Approximate values from a learned model for possibly hypothetical materials

CoZrTe₃As₃ [#12] / ML-DFT-r2SCAN / K0: 28 GPa
Pb₄Bi₂Hf₁₀C₂N₅ [#166] / ML-DFT-r2SCAN / K0: 70 GPa
RbSrLa(AsO4)2 [P64] / ML-DFT-PBEsol / K0: 70 GPa
Gd₂O₆S [#15] / ML-r2SCAN+U / K0: 129 GPa